Estimates, from a fitted model

Columns: ML-estimated hardness H [GPa]; ML-estimated volume per atom [Å³]; ML-estimated formation enthalpy [eV/atom]; ML-estimated rigidity modulus [GPa]; ML-estimated bulk modulus [GPa]
BaYbGa2Ge2S2N5 | 9.1, 15.62, -0.93, 56, 100
Br8Cd3H2 | 0.55, 26.5, -0.91, 8.0, 18
Ta1.9SiP0.1O | 13.6, 13.75, -1.33, 112, 230
Y0.99Sr0.01CrO3 | 13.5, 10.91, -3.21, 107, 200
TaAg0.08Au2.92 | 3.25, 16.87, -0.08, 53, 190
cubic PtB6 (Pm-3m, #221) | 23.9, 8.30, -0.06, 117, 220
orthorhombic Tm2Ge2C (Immm, #71) | 4.71, 18.43, -0.71, 60, 100
Al0.83Ge0.17Ni | 3.41, 12.02, -0.58, 66, 160
In0.9Cd0.1 | 0.360, 25.4, -0.04, 7.3, 42
Ag0.01Cu1.09Pt0.83Pd0.14Bi0.97S2.96 | 1.50, 20.3, -0.40, 22.6, 59
GeTa3 | 9.4, 17.09, -0.24, 81, 200
Nb5Ge4 | 8.8, 16.53, -0.51, 97, 180
chlorine pentafluoride | 0.70, 14.99, -0.71, 5.1, 8
Rb2Ni29 | 2.57, 12.24, 0.02, 66, 150
Hf0.37Ta0.63C0.94 | 20.7, 11.49, -0.92, 215, 300
MnAl0.92Ge0.08Ni2 | 3.59, 12.31, -0.38, 53, 140
Nb7.56Co5.44 | 10.3, 14.83, -0.12, 78, 210
Fe17Si2C4 | 9.5, 10.35, -0.07, 80, 180
tetragonal Be12Te (I4/mmm, #139) | 12.2, 9.76, -0.07, 107, 110
In5O12Tb3 | 10.1, 13.51, -2.68, 67, 160
Pd4Si5 | 8.4, 14.96, -0.46, 58, 150
Au18F11 | 1.13, 16.95, -0.43, 11.9, 60
Ir3Sc | 3.48, 15.01, -0.62, 121, 250
Tb3Rh5SeO14 | 11.1, 11.96, -2.01, 66, 180
Mg0.99Ru0.01 | 0.59, 23.2, 0.00, 18.6, 36
Pr3Bi5O12 | 4.42, 16.61, -2.19, 35.9, 70
La0.82Nb0.096C0.004Al1.08 | 4.01, 24.8, -0.45, 35.5, 65
germanium carbide | 24.4, 11.92, 0.12, 164, 200
MnO4 | 1.82, 14.38, -0.86, 9.4, 15
FeRe2NiPdRh5 | 3.36, 13.60, -0.08, 118, 250
CaGdCsS3 | 1.99, 27.9, -2.21, 25.1, 42
La0.7Tb2.3Ga5O12 | 12.4, 12.14, -2.90, 76, 170